Estimated by a model fitted to DFT

{"compound": "HoHg(100) grown on TmAu(100)", "method": "ML-estimated r²SCAN+rVV10", "interfacial work of separation [J m⁻²]": 3.3}
{"compound": "Im-3m Na(110) on Pm-3m BaSnO3(110)", "method": "ML-estimated r²SCAN+rVV10", "remark": "this method failed a lab check: work of separation", "interfacial work of separation [J m⁻²]": 1.5}
{"compound": "YGa2(10-11) grown on Ni3Sn4(20-1)", "method": "ML-estimated r²SCAN+rVV10", "interfacial work of separation [J m⁻²]": 2.2}
{"compound": "V2B3(010) grown on CaCl2(010)", "method": "ML-estimated r²SCAN+rVV10", "remark": "this method failed a lab check: work of separation", "interfacial work of separation [J m⁻²]": 0.9}
{"compound": "PbO(100) grown on BaNiO3(10-10)", "method": "ML-estimated r²SCAN+rVV10", "interfacial work of separation [J m⁻²]": 0.4}
{"compound": "N-terminated TaN(11−21) (ε-TaN structure)/Li(110) interface", "method": "ML-estimated r²SCAN+rVV10", "remark": "this method has passed no lab check, and failed one on pairs that react", "interfacial work of separation [J m⁻²]": 2.5}
{"compound": "Ti(0001) on BaO-ended BaTiO3(001) (cubic perovskite structure)", "method": "ML-estimated r²SCAN+rVV10", "remark": "this method failed a lab check: a work of adhesion's change between two substrates", "interfacial work of separation [J m⁻²]": 1.4}
{"compound": "Bi4Se3(0001) grown on Sn(110)", "method": "ML-estimated r²SCAN+rVV10", "interfacial work of separation [J m⁻²]": 0.5}
{"compound": "SrTl(110) grown on PtO2(010)", "method": "ML-estimated r²SCAN+rVV10", "remark": "this method failed a lab check: work of separation", "interfacial work of separation [J m⁻²]": 3.9}
{"compound": "P-6m2 MoC(11-20) on Im-3m W(110)", "method": "ML-estimated r²SCAN+rVV10", "interfacial work of separation [J m⁻²]": 5.4}
{"compound": "BiInO3(100) grown on BaO(100)", "method": "ML-estimated r²SCAN+rVV10", "interfacial work of separation [J m⁻²]": 0.8}
{"compound": "NiSi(111) (MnP type)/Li(110) interface", "method": "ML-estimated r²SCAN+rVV10", "remark": "this method has passed no lab check, and failed one on pairs that react", "interfacial work of separation [J m⁻²]": 2.2}
{"compound": "LaTe(100) grown on Pd4Se(001)", "method": "ML-estimated r²SCAN+rVV10", "interfacial work of separation [J m⁻²]": 2.7}
{"compound": "Pm-3m YPd3(100) on Fm-3m Co2FeAl(111)", "method": "ML-estimated r²SCAN+rVV10", "interfacial work of separation [J m⁻²]": 3.3}
{"compound": "BaNiF6(10-10) grown on cubic ZnS(110)", "method": "ML-estimated r²SCAN+rVV10", "interfacial work of separation [J m⁻²]": 0.3}
{"compound": "NiGe(101) grown on CsCl(110)", "method": "ML-estimated r²SCAN+rVV10", "remark": "this method failed a lab check: work of separation", "interfacial work of separation [J m⁻²]": 0.4}
{"compound": "Ag(100) grown on YSi(010)", "method": "ML-estimated r²SCAN+rVV10", "interfacial work of separation [J m⁻²]": 1.8}
{"compound": "Pm-3m TbMg(110) on Ibam SiS2(010)", "method": "ML-estimated r²SCAN+rVV10", "remark": "this method failed a lab check: work of separation", "interfacial work of separation [J m⁻²]": 1.4}
{"compound": "AlB2-type YSi2(11-20) grown on Rh2P(111)", "method": "ML-estimated r²SCAN+rVV10", "interfacial work of separation [J m⁻²]": 2.8}
{"compound": "Ni3Sn4(100) grown on Pb3O4(110)", "method": "ML-estimated r²SCAN+rVV10", "remark": "this method failed a lab check: work of separation", "interfacial work of separation [J m⁻²]": 1.3}
{"compound": "Ru(0001) grown on CaHBr(001)", "method": "ML-estimated r²SCAN+rVV10", "remark": "this method failed a lab check: work of separation", "interfacial work of separation [J m⁻²]": 0.4}
{"compound": "cubic La(100) grown on RbYS2(10-14)", "method": "ML-estimated r²SCAN+rVV10", "remark": "this method failed a lab check: work of separation", "interfacial work of separation [J m⁻²]": 0.9}
{"compound": "Ta2C(10-10) grown on Mg3Sb2(01-11)", "method": "ML-estimated r²SCAN+rVV10", "remark": "this method failed a lab check: work of separation", "interfacial work of separation [J m⁻²]": 2.4}
{"compound": "CaAg(001) grown on LaCuOSe(101)", "method": "ML-estimated r²SCAN+rVV10", "remark": "this method failed a lab check: work of separation", "interfacial work of separation [J m⁻²]": 1.2}